Estimated by a model fitted to DFT

zirconium pentatelluride (010) on lead iodide (0001)
functional: ML-estimated r2SCAN+rVV10
remark: this method failed a lab check: work of separation
work of separation: 0.18 J/m²

tetragonal molybdenum dioxide (101) on BiAlO$_{3}$ (11$\bar{2}$0)
functional: ML-estimated r2SCAN+rVV10
remark: this method failed a lab check: work of separation
work of separation: 1.85 J/m²

Pm-3m YPt3(100) on I41/amd HfSiO4(110)
functional: ML-estimated r2SCAN+rVV10
remark: this method failed a lab check: work of separation
work of separation: 1.11 J/m²

P63/mmc PtSn(10-11) on F-43m CdSe(100)
functional: ML-estimated r2SCAN+rVV10
remark: this method failed a lab check: work of separation
work of separation: 1.23 J/m²

dimolybdenum nitride (001) on dititanium carbide (100)
functional: ML-estimated r2SCAN+rVV10
work of separation: 5.2 J/m²

Mo-terminated strontium molybdate(IV) (001) (cubic perovskite type)/cerium (001) interface
functional: ML-estimated r2SCAN+rVV10
remark: this method has passed no lab check, and failed one on pairs that react
work of separation: 2.86 J/m²

SrPd$_{2}$ (111) on niobium pentoxide (100)
functional: ML-estimated r2SCAN+rVV10
remark: this method failed a lab check: work of separation
work of separation: 1.52 J/m²

TaMoN (001) on boron carbide (010)
functional: ML-estimated r2SCAN+rVV10
remark: this method failed a lab check: work of separation
work of separation: 2.12 J/m²

scandium digermanide (021) on GST (0001)
functional: ML-estimated r2SCAN+rVV10
remark: this method failed a lab check: work of separation
work of separation: 0.5 J/m²

Fm-3m Al(110) on Pnma CaZrO3(010)
functional: ML-estimated r2SCAN+rVV10
remark: this method failed a lab check: work of separation
work of separation: 1.29 J/m²

Pm-3m LuPd(110) on Fm-3m Ag(111)
functional: ML-estimated r2SCAN+rVV10
work of separation: 2.3 J/m²

magnesium silicide (111) on bismuth oxyselenide (101)
functional: ML-estimated r2SCAN+rVV10
work of separation: 1.19 J/m²

chromium monoboride (010) on YCuS$_{2}$ (100)
functional: ML-estimated r2SCAN+rVV10
remark: this method failed a lab check: work of separation
work of separation: 1.69 J/m²

Pm-3m NdCd(100) on I4/mcm Ta2B(101)
functional: ML-estimated r2SCAN+rVV10
work of separation: 3.31 J/m²

ruthenium diboride (100) on strontium nitride iodide (0001)
functional: ML-estimated r2SCAN+rVV10
remark: this method failed a lab check: work of separation
work of separation: 0.43 J/m²

potassium bromide (001) (rock salt type)/cerium (001) interface
functional: ML-estimated r2SCAN+rVV10
remark: this method failed a lab check: a work of adhesion's change between two substrates
work of separation: 0.36 J/m²